# Learned estimates of DFT results for known or invented materials (not calculations)

* GaSb$_{0.75}$P$_{0.25}$/ZnTe$_{0.6875}$S$_{0.3125}$ heterojunction, strained to GaAs (001): ML-HSE06 + SOC (remark: this method failed a lab check) electron barrier from the first layer into the second layer 0.19 eV
* Si/Ge$_{0.1875}$Si$_{0.8125}$ heterojunction, strained to Si$_{0.25}$Ge$_{0.75}$ (001): ML-HSE06 + SOC (remark: this method failed a lab check) electron barrier from the first layer into the second layer 0.15 eV
* In$_{0.375}$Ga$_{0.625}$As$_{0.8125}$P$_{0.1875}$/GaP$_{0.4375}$As$_{0.5625}$ heterojunction, strained to GaAs (001): ML-HSE06 + SOC (remark: this method failed a lab check) electron barrier from the first layer into the second layer 0.47 eV
* GaSb/Zn$_{0.5}$Mg$_{0.5}$Se$_{0.8125}$Te$_{0.1875}$ heterojunction, strained to GaSb (001): ML-HSE06 + SOC (remark: this method failed a lab check) electron barrier from the first layer into the second layer 0.10 eV
* GaSb$_{0.8125}$As$_{0.1875}$/Ga$_{0.0625}$In$_{0.9375}$P heterojunction, strained to GaP$_{0.9375}$Sb$_{0.0625}$ (001): ML-HSE06 + SOC (remark: this method failed a lab check) electron barrier from the first layer into the second layer -0.11 eV
* GaP$_{0.4375}$As$_{0.5625}$/GaP$_{0.6875}$As$_{0.3125}$ heterojunction, strained to Ge (110): ML-HSE06 + SOC (remark: this method failed a lab check) electron barrier from the first layer into the second layer 0.03 eV
* AlP$_{0.8125}$As$_{0.1875}$/AlP heterojunction, strained to GaAs (001): ML-HSE06 + SOC (remark: this method failed a lab check) electron barrier from the first layer into the second layer -0.07 eV
* Ga$_{0.5}$In$_{0.5}$As/Ga$_{0.0625}$Al$_{0.9375}$As heterojunction, strained to Ge (110): ML-HSE06 + SOC (remark: this method failed a lab check) electron barrier from the first layer into the second layer 0.41 eV
* Mg$_{0.0625}$Zn$_{0.9375}$S/ZnTe$_{0.5}$S$_{0.5}$ heterojunction, strained to Zn$_{0.3125}$Mg$_{0.6875}$Se (001): ML-HSE06 + SOC (remark: this method failed a lab check) electron barrier from the first layer into the second layer 0.30 eV
* Ga$_{0.125}$In$_{0.875}$As/Zn$_{0.75}$Mg$_{0.25}$S$_{0.1875}$Se$_{0.8125}$ heterojunction, strained to AlAs$_{0.1875}$Sb$_{0.8125}$ (110): ML-HSE06 + SOC (remark: this method failed a lab check) electron barrier from the first layer into the second layer 0.59 eV
* AlAs/In0.3125Al0.6875P on GaAs0.625P0.375(001): ML-HSE06 + SOC (remark: this method failed a lab check) electron barrier from the first layer into the second layer -0.04 eV
* AlAs0.875Sb0.125/In0.5Al0.5P on Si0.75Ge0.25(001): ML-HSE06 + SOC (remark: this method failed a lab check) electron barrier from the first layer into the second layer 0.09 eV
* Ga$_{0.5}$Al$_{0.5}$As/Al$_{0.0625}$Ga$_{0.9375}$As$_{0.9375}$P$_{0.0625}$ heterojunction, strained to In$_{0.125}$Ga$_{0.875}$As (001): ML-HSE06 + SOC (remark: this method failed a lab check) electron barrier from the first layer into the second layer -0.35 eV
* In$_{0.0625}$Al$_{0.9375}$As$_{0.4375}$P$_{0.5625}$/In$_{0.4375}$Al$_{0.5625}$As$_{0.75}$P$_{0.25}$ heterojunction, strained to InP (001): ML-HSE06 + SOC (remark: this method failed a lab check) electron barrier from the first layer into the second layer 0.29 eV
* ZnTe/MgSe heterojunction, strained to InP (001): ML-HSE06 + SOC (remark: this method failed a lab check) electron barrier from the first layer into the second layer -0.44 eV
* Ge/Hg0.125Zn0.875S0.25Se0.75 on GaAs(001): ML-HSE06 + SOC (remark: this method failed a lab check) electron barrier from the first layer into the second layer -0.11 eV